Estimates, from a fitted model

# ML-estimated forbidden gap [electronvolts]
Sr3Sc2Zn2Se2O5 is 3.16
Rb2TeSe3 is 1.74
RbNb3Mo2O12 is 1.87
KGa0.01In0.99Si2Se6 is 2.42
CaZrO0.22S2.78 is 2.25
NaYb0.6Er0.4P2S6 is 1.98
Tl2In1.97Lu0.03SeS3 is 2.24
Ag3Se0.15S0.85Br is 1.09